# Surrogate-model predictions

When Tc2CoTlO8 [C2/m, monoclinic] is calculated with ML-DFT-HSE06, the predicted energy band gap is 0.10 eV.

We ran ML-r2SCAN+rVV10 on Ca (111) bonded to Zr-terminated orthorhombic perovskite-structured SrZrO3 (101) (remark: this method failed a lab check) and found that its work of separation W_sep is 1.33 J m-2.

We ran ML-DFT-PBEsol on the (100) surface of Mg2Ir7 [C2/m] and found that its surface energy σ is 2.22 J m-2.

When Al4AgNi3La2 [P-4m2, tetragonal] is calculated with ML-DFT-r2SCAN, the shear modulus G is 23.2 GPa.

When a dilute Cu solute in Ni [Fm-3m] is calculated with ML-DFT-r2SCAN, the heat of solution with respect to the pure elemental solute is 0.18 eV.

We ran ML-DFT-r2SCAN on a neutral vacancy on the thulium sublattice (VTm) in Os2TmSi2 [I4/mmm, tetragonal] (thulium-rich environment) and found that its formation enthalpy is 5.23 eV.

When the HfSiS/1L-h-BN junction is calculated with ML-r2SCAN+rVV10 with HSE06 band edges (remark: this method failed a lab check), the barrier height ΦBn is 3.63 eV.

When α-CaF2 (111)/orthorhombic CdP2 (010), coincidence cell 2 is calculated with ML-r2SCAN+rVV10 (remark: this method failed a lab check), the work of separation W_sep is 0.33 J m-2.